Machine-learning estimates, not calculations

Compound & Method & Remark & Work of separation [J/m²] \\
\hline
I4$_1$/a CaMoO$_4$(001) on an I4/mcm Ba$_3$SiO$_5$(001) substrate & ML-predicted r2SCAN+rVV10 & - & 0.78 \\
P2$_1$ Te$_2$O$_5$(001) on a P$\bar{3}$m1 CaMg$_2$Bi$_2$(0001) substrate & ML-predicted r2SCAN+rVV10 & - & 1 \\
P4/mmm MnGa(001) on a Pm$\bar{3}$m TbMg(100) substrate & ML-predicted r2SCAN+rVV10 & - & 3.02 \\
R-3m Bi4Se3(0001) on Fm-3m CdF2(111) & ML-predicted r2SCAN+rVV10 & this method failed a lab check: work of separation & 0.41 \\
R$\bar{3}$m PdCoO$_2$(01$\bar{1}$2) on a Cmc2$_1$ Ag$_2$GeS$_3$(110) substrate & ML-predicted r2SCAN+rVV10 & this method failed a lab check: work of separation & 1.12 \\
Pm$\bar{3}$m Cu$_3$Au(111) on a Pm$\bar{3}$m VIr$_3$(100) substrate & ML-predicted r2SCAN+rVV10 & - & 4.19 \\
Fd$\bar{3}$m TiW(110) [bcc (110)] on a P6/mmm TaB$_2$(10$\bar{1}$2) substrate & ML-predicted r2SCAN+rVV10 & - & 4.65 \\
R$\bar{3}$m Ti$_8$C$_5$(0001) on a Fd$\bar{3}$m LaRh$_2$(111) substrate & ML-predicted r2SCAN+rVV10 & - & 3.19 \\
Cmcm HfGe$_2$(021) on a Pm$\bar{3}$m HfRu(111) substrate & ML-predicted r2SCAN+rVV10 & - & 3.81 \\
Pm$\bar{3}$m LaZn(111) on a P312 SrGeTeO$_6$(0001) substrate & ML-predicted r2SCAN+rVV10 & this method failed a lab check: work of separation & 1.58 \\
P6$_3$/mmc PtSn(10$\bar{1}$0) on a Pm$\bar{3}$m PrMg(100) substrate & ML-predicted r2SCAN+rVV10 & - & 2.63 \\
P-6m2 TaN(11-20) on Pm-3m MgAg(100) & ML-predicted r2SCAN+rVV10 & - & 2.51 \\
P$\bar{3}$m1 CaZn$_2$As$_2$(0001) on a F$\bar{4}$3m BeSe(110) substrate & ML-predicted r2SCAN+rVV10 & - & 0.42 \\
I4/mcm Mo$_2$B(101) on a P6$_3$/mcm Ti$_5$Si$_3$(10$\bar{1}$1) substrate & ML-predicted r2SCAN+rVV10 & - & 5.11 \\
Fm-3m Co2FeSi(110) on I-42d CuGaSe2(110) & ML-predicted r2SCAN+rVV10 & this method failed a lab check: work of separation & 1.96 \\
Fm$\bar{3}$m NaCl(110) on a F$\bar{4}$3m CuBr(110) substrate & ML-predicted r2SCAN+rVV10 & - & 0.5 \\
R$\bar{3}$m Bi$_3$Se$_4$(0001) on a Fm$\bar{3}$m LiBr(110) substrate & ML-predicted r2SCAN+rVV10 & this method failed a lab check: work of separation & 0.21 \\
Pm$\bar{3}$m TbZn(110) on an Imma Zn$_2$SnO$_4$(010) [spinel (110)] substrate & ML-predicted r2SCAN+rVV10 & this method failed a lab check: work of separation & 3.96 \\
P3221 SiO2(10-10) on P-3m1 SrMg2Bi2(0001) & ML-predicted r2SCAN+rVV10 & - & 2.1 \\
Fm$\bar{3}$m Xe(110) on a Fd$\bar{3}$m Ca$_2$Nb$_2$O$_7$(110) substrate & ML-predicted r2SCAN+rVV10 & - & 0.16 \\
Pm$\bar{3}$n V$_3$Si(100) on a Fd$\bar{3}$m MgCu$_2$(110) substrate & ML-predicted r2SCAN+rVV10 & - & 3.27 \\
I4/mmm Pa(110) on a Fdd2 Sr$_3$P$_4$(110) substrate & ML-predicted r2SCAN+rVV10 & this method failed a lab check: work of separation & 2.09 \\
R-3m Sb(0001) on R-3m As(0001) & ML-predicted r2SCAN+rVV10 & - & 0.33 \\
Pm$\bar{3}$m CsPbCl$_3$(110) on a C2/m Ga$_2$O$_3$(100) substrate & ML-predicted r2SCAN+rVV10 & - & 0.3 \\
Pnma NiSi(111) on a P6/mmm ScB$_2$(11$\bar{2}$0) substrate & ML-predicted r2SCAN+rVV10 & - & 3.88 \\
P4$_2$/mnm RuO$_2$(101) on a Fd$\bar{3}$m SrPd$_2$(100) substrate & ML-predicted r2SCAN+rVV10 & - & 1.95 \\
Pm$\bar{3}$m ZrRh$_3$(100) on an I4/mcm Ta$_2$B(001) substrate & ML-predicted r2SCAN+rVV10 & - & 6.19 \\
Cmcm SrSn(111) on a Pnma IrSi(101) substrate & ML-predicted r2SCAN+rVV10 & - & 1.83 \\
TiN(001) in contact with Ta-terminated Ta$_2$B(001) & ML-predicted r2SCAN+rVV10 & this method has passed no lab check, and failed one on pairs that react & 3.8 \\
I222 Ag$_2$BaSnS$_4$(100) on a F$\bar{4}$3m BeTe(111)B substrate & ML-predicted r2SCAN+rVV10 & - & 0.78 \\
R$\bar{3}$m PtCoO$_2$(11$\bar{2}$0) on an Immm RbO(013) substrate & ML-predicted r2SCAN+rVV10 & this method failed a lab check: work of separation & 0.42 \\
P6$_3$/mcm Hf$_5$Si$_3$(0001) on a C2/m Ni$_3$Sn$_4$(20$\bar{1}$) substrate & ML-predicted r2SCAN+rVV10 & - & 3.42 \\